Estimated by a model fitted to DFT

- Cmcm VB(111) on top of P-62m Pd2Ge(10-10): ML-predicted r2SCAN+rVV10 work of separation 3.34 J/m²
- Pa-3 PdAs2(110) on top of Pm-3m TlCl(110): ML-predicted r2SCAN+rVV10 (remark: this method failed a lab check: work of separation) work of separation 0.46 J/m²
- P6/mmm AlB2(10-12) on top of P63/mmc Tb(0001): ML-predicted r2SCAN+rVV10 work of separation 3.72 J/m²
- Pm-3m TbMg(100) on top of Fd-3m ZnFe2O4(100): ML-predicted r2SCAN+rVV10 (remark: this method failed a lab check: work of separation) work of separation 4.45 J/m²
- Immm V3B4(001) on top of I4/mmm La2O2Te(103): ML-predicted r2SCAN+rVV10 (remark: this method failed a lab check: work of separation) work of separation 1.67 J/m²
- RuAl(110) on a KTaO3(110) (cubic perovskite structure) substrate: ML-predicted r2SCAN+rVV10 (remark: this method failed a lab check: a work of adhesion's change between two substrates) work of separation 0.98 J/m²
- Pm-3m NbIr3(111) on top of Pm-3m ScPt3(111): ML-predicted r2SCAN+rVV10 work of separation 5.42 J/m²
- Al(111) on a Ni2B(101) (CuAl2 structure) substrate: ML-predicted r2SCAN+rVV10 (remark: this method has passed no lab check, and failed one on pairs that react) work of separation 4.07 J/m²
- Fm-3m NaI(100) on top of I41/a SrAu2O4(112): ML-predicted r2SCAN+rVV10 work of separation 0.48 J/m²
- P6/mmm ThNi2(0001) on top of Pa-3 MgTe2(100): ML-predicted r2SCAN+rVV10 (remark: this method failed a lab check: work of separation) work of separation 2.14 J/m²
- Sc(0001) on NbSi2(0001) (C40 structure): ML-predicted r2SCAN+rVV10 (remark: this method has passed no lab check, and failed one on pairs that react) work of separation 3.79 J/m²
- P63/mmc Zr(0001) on top of P63/mmc PtSn(10-11): ML-predicted r2SCAN+rVV10 work of separation 3.75 J/m²
- I-4 Ni3P(110) on top of F-43m ZnS(110): ML-predicted r2SCAN+rVV10 (remark: this method failed a lab check: work of separation) work of separation 0.96 J/m²
- Im-3m Mo(111) on top of R-3m RbLuO2(0001): ML-predicted r2SCAN+rVV10 (remark: this method failed a lab check: work of separation) work of separation 0.44 J/m²
- Pnma Co2Si(100) on top of Pm-3m Na3OCl(100): ML-predicted r2SCAN+rVV10 (remark: this method failed a lab check: work of separation) work of separation 2.14 J/m²
- P213 RhSi(110) on Pna21 ZnCl2(010): ML-predicted r2SCAN+rVV10 (remark: this method failed a lab check: work of separation) work of separation 0.61 J/m²
- Fm-3m Co(110) on top of F-43m BN(100): ML-predicted r2SCAN+rVV10 (remark: this method failed a lab check: work of separation) work of separation 4.41 J/m²
- Fm-3m LiI(110) on top of Pa-3 MgTe2(110): ML-predicted r2SCAN+rVV10 work of separation 0.41 J/m²
- Pb(111) on a ScPO4(100) (zircon structure) substrate: ML-predicted r2SCAN+rVV10 (remark: this method failed a lab check: a work of adhesion's change between two substrates) work of separation 0.36 J/m²
- P4/mmm FePt(001) on top of Fm-3m Pd(111): ML-predicted r2SCAN+rVV10 work of separation 4.48 J/m²
- P4/mmm NbRu(101) on top of P-6m2 WC(10-11): ML-predicted r2SCAN+rVV10 work of separation 4.81 J/m²
- P4/mmm FePd(001) on top of I4/mcm Cr5B3(101): ML-predicted r2SCAN+rVV10 work of separation 5.88 J/m²
- R-3c Al2O3(01-12) on top of Fm-3m RbCl(110): ML-predicted r2SCAN+rVV10 work of separation 0.54 J/m²
- R-3c Ti2O3(0001) on top of Fm-3m VH2(111): ML-predicted r2SCAN+rVV10 work of separation 2.11 J/m²